Surrogate-model predictions

cubic Mo (110) grown on orthorhombic RuSb₂ (010) by ML-r2SCAN+rVV10 (remark: this method failed a lab check: work of separation) → work of separation 3 J/m²
cubic Mo (110) grown on orthorhombic HfSi (210) by ML-r2SCAN+rVV10 → work of separation 4 J/m²